However they are worded, all statements below give machine-learned estimates of the named method's results, not calculations or measurements. Some random noise has been added.

Checked the estimated hybrid DFT (HSE06) complex binding energy (> 0 is attractive) for neutral defects for the (V_Ga + Sc_Ga) complex in CuAu-I ordered GaInAs2 (ordered alloy) and got -0.2 eV.
With the estimated hybrid DFT (HSE06) functional, the binding energy (positive if they attract) (between neutral defects) for a nickel–fluorine defect pair (Ni_i–F_C) in zinc-blende CSi works out to 3.3 eV.
Checked the estimated hybrid DFT (HSE06) pair binding energy for the fluorine adatom directly beside an empty Mo lattice site in ML MoTe$_{2}$ (remark: all defects neutral) and got about 1.0 eV.
Property: E$_{bind}$ (energy cost of separating the pair) for neutral pair from neutral constituents; system: the $\mathrm{Ag_{Ga}}$–$\mathrm{Na_{i}}$ complex in wurtzite gallium(III) nitride; estimated hybrid DFT (HSE06) value: 3.9 eV.
Estimated hybrid DFT (HSE06) predicts the complex binding energy (neutral defects, isolated defects minus complex) for a nearest-neighbor Sb(O)–Ta(In) pair in IGZO (P2/m, alloy in an ordered configuration) to be 0.8 eV.
